Estimated by a model fitted to DFT

Compound & Theory & Remark & Result \\
\hline
hexagonal Mg (0001) on top of cubic TiRu (110) & ML-predicted r²SCAN+rVV10 & - & work of separation (WoS) 2.8 J/m^2 \\
rhombohedral ScBO₃ (101̄1) on top of orthorhombic Ca₂Sn (100) & ML-predicted r²SCAN+rVV10 & - & work of separation (WoS) 1.2 J/m^2 \\
orthorhombic NiGe (001) on top of rock-salt NiO (100) & ML-predicted r²SCAN+rVV10 & this method failed a lab check: work of separation & work of separation (WoS) 1.1 J/m^2 \\
Fd-3m YIr2(110) on P4/mbm Hf3Ge2(100) & ML-predicted r²SCAN+rVV10 & - & work of separation (WoS) 4.5 J/m^2 \\
cubic Ir (110) on top of cubic Si (110) & ML-predicted r²SCAN+rVV10 & this method failed a lab check: work of separation & work of separation (WoS) 5.2 J/m^2 \\
tetragonal TiAlN₂ (110) [rock salt (100)] on top of tetragonal Ta₂B (001) & ML-predicted r²SCAN+rVV10 & - & work of separation (WoS) 3.5 J/m^2 \\
cubic ScPd₃ (110) on top of fcc Cu (110) & ML-predicted r²SCAN+rVV10 & - & work of separation (WoS) 3.3 J/m^2 \\
Zr (0001)/MoB₂ (101̄4) & ML-predicted r²SCAN+rVV10 & this method has passed no lab check, and failed one on pairs that react & interfacial cleavage energy 4.7 J/m^2 \\
pyrite-type CuS₂ (110) on top of fcc Au (100) & ML-predicted r²SCAN+rVV10 & - & work of separation (WoS) 1.1 J/m^2 \\
cubic BaF₂ (111) on top of orthorhombic Y₃TaO₇ (110) & ML-predicted r²SCAN+rVV10 & - & work of separation (WoS) 1 J/m^2 \\
cubic OsSi (100) on top of orthorhombic Pb₃O₄ (100) & ML-predicted r²SCAN+rVV10 & - & work of separation (WoS) 2.3 J/m^2 \\
Pd(001) on Si2N2O(110) (sinoite structure) & ML-predicted r²SCAN+rVV10 & this method failed its lab check & interfacial cleavage energy 2 J/m^2 \\
W(110) on CdF2(111) (fluorite structure) & ML-predicted r²SCAN+rVV10 & this method failed a lab check: a work of adhesion's change between two substrates & interfacial cleavage energy 1.4 J/m^2 \\
Fm-3m Na2S(111) on P-3m1 MgBr2(0001) & ML-predicted r²SCAN+rVV10 & - & work of separation (WoS) 0.2 J/m^2 \\
cubic MgPd (110) on top of rhombohedral KHoS₂ (0001) & ML-predicted r²SCAN+rVV10 & this method failed a lab check: work of separation & work of separation (WoS) 0.3 J/m^2 \\
Fd-3m YIr2(100) on P63/mmc Mg(0001) & ML-predicted r²SCAN+rVV10 & - & work of separation (WoS) 2.8 J/m^2 \\